formula & symmetry & case & functional & remark & formation energy with the Fermi level at midgap [eV] \\
\hline
BaCa3O4 & Cmmm & O interstitial, in the growth that favours it most & ML-r2SCAN with HSE06 band edges & further charges may be stable & 1.18 \\
tribarium silicate & I4/mcm & substitutional Sc on the Ba site, in the growth that favours it most & ML-r2SCAN with HSE06 band edges & further charges may be stable & 0.88 \\
titanium(IV) oxide & P21/c & substitutional I on the O site, in the growth that favours it most & ML-r2SCAN with HSE06 band edges & further charges may be stable & 3.38 \\
RbK3As2O5 & Cm & As on Rb's site, in the growth that favours it most & ML-r2SCAN with HSE06 band edges & further charges may be stable & 2.24 \\